# Machine-learning estimates for possibly hypothetical materials (not first-principles results)

[ML-r2SCAN] YSi2 (I4_1/amd, no. 141): bulk over shear modulus = 3.9
[ML-r²SCAN+rVV10] RbLuS2 (Cmc2_1, no. 36): bulk over shear modulus = 1.6
[ML-r2SCAN] Er2Pd2Ga (P4/mbm, no. 127): bulk over shear modulus = 2.9
[ML-r2SCAN] Y3CuPd3Sn2 (P-62m, no. 189): bulk over shear modulus = 2.7
[ML-r2SCAN] YTh3C5 (Immm, no. 71): bulk over shear modulus = 1.9
[ML-r2SCAN] Ti2IrO6 (Pmma, no. 51): bulk over shear modulus = 2.4
[ML-r²SCAN+rVV10] Rb2BeCl4 (Cmce, no. 64): bulk over shear modulus = 2.2
[ML-r2SCAN] Sr2Pd8As (Amm2, no. 38): bulk over shear modulus = 2.8
[ML-r2SCAN] Zr2In5 (P4/mbm): bulk over shear modulus = 1.6
[ML-r2SCAN] Cs2ZrF6 (P-3m1, no. 164): bulk over shear modulus = 2.0
[ML-r2SCAN] MgFeWN (P4/nmm, no. 129): bulk over shear modulus = 1.6
[ML-r2SCAN] Cr2Co2Ag2ZnAl (P-4m2, no. 115): bulk over shear modulus = 2.4
[ML-r2SCAN] Pa5Bi3P2 (Pc): bulk over shear modulus = 2.0
[ML-r2SCAN] ScCo4Ru (F-43m, no. 216): bulk over shear modulus = 2.7
[ML-r2SCAN] Ta10Ti4CrMo4W (P4/mmm, no. 123): bulk over shear modulus = 3.0
[ML-r²SCAN+rVV10] Ge12H13PbI2N9 (Cc, no. 9): bulk over shear modulus = 1.9
[ML-r2SCAN] Li3CoN2 (Ibam, no. 72): bulk over shear modulus = 1.5
[ML-r2SCAN] Zr6PdSn2 (P-62m, no. 189): bulk over shear modulus = 2.1
[ML-r2SCAN] La6Hf4ZnGa2Rh (P4/mmm): bulk over shear modulus = 2.1
[ML-r2SCAN] Co9Ni4B2 (I-42m, no. 121): bulk over shear modulus = 2.5
[ML-r2SCAN] AgAlGe2O6 (C2/c, no. 15): bulk over shear modulus = 2.4
[ML-r2SCAN] Y4TaTe2S (P2/m, no. 10): bulk over shear modulus = 1.7
[ML-r2SCAN] CuAl14Ni (Amm2): bulk over shear modulus = 2.3
[ML-r²SCAN+U] Ba3YMo5O14 (P-4m2, no. 115): bulk over shear modulus = 1.9
[ML-r2SCAN] Mg8PdAg2 (C2/m, no. 12): bulk over shear modulus = 2.1
[ML-r2SCAN] Mg3Sc2BeAl17Ni2 (R3m): bulk over shear modulus = 1.7
[ML-r2SCAN] ZnAlF5 (C2/c, no. 15): bulk over shear modulus = 2.3
[ML-r2SCAN] Ta3Nb2GeB12Ir3 (I-43m): bulk over shear modulus = 1.9
[ML-r²SCAN+rVV10] Ba6Sr9In6As16 (C2/c, no. 15): bulk over shear modulus = 1.7
[ML-r2SCAN] MgHf3Ru4 (P4/mmm, no. 123): bulk over shear modulus = 2.0
[ML-r2SCAN] La6Sc8Ge3Ir6Pt15 (Cm): bulk over shear modulus = 2.8
[ML-r2SCAN] K4TeO2(PO4)2 (P4_2/nmc, no. 137): bulk over shear modulus = 1.8